Surrogate-model predictions

TiN(001) on Ti-ended PbTiO3(100) (tetragonal perovskite structure) by ML-r²SCAN+rVV10 (remark: this method failed a lab check: a work of adhesion's change between two substrates) → work of separation 1.84 J/m^2
Cr2AlC(0001) grown on Ti6Ge5(110) by ML-r²SCAN+rVV10 → work of separation 4.68 J/m^2